Learned estimates of DFT results for materials that may not exist (not first-principles results)

compound & space group & system & method & remark & result \\
\hline
BaMgF$_4$(010) covered by NaBr(110) & - & - & ML-r2SCAN+rVV10 & this method failed a lab check & work of separation (WoS) 0.45 J/m^2 \\
(0 1 0)-oriented C$_8$H$_{16}$Cl$_2$N$_2$OPtS surface & P$\bar{1}$ & from the bulk band edges & ML-HSE06 & - & VBM depth below vacuum 5.96 eV \\
InMg$_3$Ag$_2$ & P6/mmm & - & ML-r²SCAN & - & formation enthalpy -0.13 eV per atom \\
WSeS & Cm & - & ML-r2SCAN+rVV10 & - & average linear thermal expansion coefficient at 300 K 7.2 ppm/°C \\
monoclinic Na2MgSiTe4 & P21/m & Mg_Na & ML-r2SCAN+rVV10 with HSE06 band edges & further charges may be stable & (+1/0) level relative to the valence band maximum 1.55 eV \\
W with I in solid solution (750 K) & - & - & ML-r²SCAN & - & GB segregation free energy -2.34 eV \\
Ca$_2$Hg$_3$CdO$_6$ & P$\bar{3}$m1 & - & ML-r²SCAN & - & electron band mass 0.55 mₑ \\
Ag$_4$H$_{12}$BrN$_4$Cl$_3$ & I4 & - & ML-HSE06 & - & estimated electronic band gap 3.28 eV \\
amorphous Zr47Ti39Nb14 oxide & - & - & ML-r2SCAN+rVV10 & a learned potential made the glass & tensile modulus 125 GPa \\
P6/mmm CoSn(20-21) on P63/mmc GaS(0001) & - & - & ML-r2SCAN+rVV10 & this method failed a lab check & work of separation (WoS) 0.37 J/m^2 \\
In$_3$GaHgSb$_4$S & R$\bar{3}$m & - & ML-r²SCAN & - & formation enthalpy -0.22 eV per atom \\
In$_x$Ga$_{1-x}$As (x = 0.5625)/In$_{0.4375}$Ga$_{0.5625}$As$_{0.8125}$P$_{0.1875}$ heterostructure (substrate: In$_{0.9375}$Ga$_{0.0625}$P(001)) & - & - & ML-HSE06 with spin–orbit coupling & this method failed a lab check & conduction band discontinuity ΔE$_c$ (positive if higher in In$_{0.4375}$Ga$_{0.5625}$As$_{0.8125}$P$_{0.1875}$) 0.14 eV \\